Machine-learning estimates, not calculations

crystal & functional & work of separation [J/m²] \\
\hline
Cr2AlC(0001)/LiGa(111) interface & ML-predicted r2SCAN+rVV10 & 2.85 \\